Estimates, from a fitted model

For each compound: ML-estimated thermal conductivity k [W/m·K]; ML-estimated modulus of compression [gigapascals]; ML-estimated Debye temperature [K]; ML-estimated atomic volume [Å^3]
Ag2CsF3 0.471 34 157 19.57
copper antimony ditelluride 3.47 38 186 27.3
Fe2NiTe4 (iron nickel telluride) 5.3 51 217 21.0
YAgSe2 (yttrium silver selenide) (No. 225) 1.00 54 218 24.7
Cr5LiSe2Te6 1.18 51 215 23.3
Cs2NaInS3 (cesium sodium indium sulfide) 0.61 21 174 31.6
ScF2.7H0.3 5.9 73 475 13.54
YGeSb 13.0 75 292 23.7
Ba0.4Mg0.6Te (barium magnesium telluride) 1.13 34 199 33.4
Fe0.95Yb0.05BO3 12.4 180 634 9.23
Hg0.96Cd0.04Se (mercury cadmium selenide) 1.00 54 148 28.2
AsO3Tl3 0.77 26 139 20.4
Ge2AsSeI4Br 0.60 15 128 34.5
HoO7Si2Tb 3.31 150 478 12.77
Zn2HgSe3 1.27 60 212 24.3
AgGaIn4S8 (silver gallium indium sulfide) 1.78 54 234 23.2